compound  method  remark  conduction band offset (In₀.₁₈₇₅Al₀.₈₁₂₅As₀.₅Sb₀.₅ relative to In₀.₃₁₂₅Ga₀.₆₈₇₅Sb) [eV]
In0.3125Ga0.6875Sb/In0.1875Al0.8125As0.5Sb0.5 on GaSb(001)  ML-HSE06 + spin-orbit coupling  this method failed a lab check  0.37